Predictions of a model fitted to DFT (not calculations):

compound & symmetry & case & method & remark & result \\
\hline
ScNb2Ga4 & I4/mmm & - & ML-r²SCAN & - & ε2 at 633 nm 17.9 \\
Ba2MgN2 & P21/c & at 300 K & ML-r²SCAN & - & heat-capacity-weighted anharmonic linewidth (% of frequency) 3.92 \\
Sr4U2Tl3In3S12 & C2 & - & ML-r²SCAN+rVV10 & - & average speed of sound 2.06 km s⁻¹ \\
Sr2Pt2Sn & P1 & - & ML-r²SCAN & - & product of bulk resistivity and mean free path (ρ0λ) along the optimal axis 21.4 ×10⁻¹⁶ Ω m² \\
Mg3PdZn(10-1) surface & C2/m & - & ML-r²SCAN & - & isotropic part of the surface stress tensor (positive for tension) 1.13 N/m \\
GeS & R3m & Cl on the S site, in the growth that favours it most & ML-r²SCAN+rVV10 with HSE06 band edges & further charges may be stable & ΔEf(q = 0) with the Fermi energy at the VBM 1.50 eV \\
SrCo3Al9 & R32 & - & ML-r²SCAN & - & Debye temperature θD 544 K \\
LiCuAl2S4 & P21 & - & ML-r²SCAN & - & Debye temperature from the mean phonon frequency 521 K \\
La9Y3Fe3Ag3Au & Pm-3m & - & ML-r²SCAN & - & ⟨ε2^inter⟩ (800–2500 nm) 42.1 \\
TiGe & P6/mmm & - & ML-r²SCAN & - & elastic modulus c11 223 GPa \\
Co3Si4NiO12 & P21/c & - & ML-r²SCAN+U shifted to the HSE06 gap & - & static index of refraction (electronic only) 1.74 \\
Ni2ScO2(BO3) & R-3m & - & ML-r²SCAN+U & - & Poisson's ratio (μ) 0.323 \\
Cu2As2O7 & C2 & - & ML-HSE06 & - & estimated Eg^dir 3.98 eV \\
hexagonal MoS2(0001)/rhombohedral Sb(0001) & - & - & ML-r²SCAN+rVV10 & - & shortest distance across the interface 3.41 Å \\
KMnF3 & C2/m & - & ML-r²SCAN+U & - & magnon band width 9.7 meV \\
CaAu5In7 & Imm2 & - & ML-r²SCAN & - & real permittivity ε′ at 633 nm -22.2 \\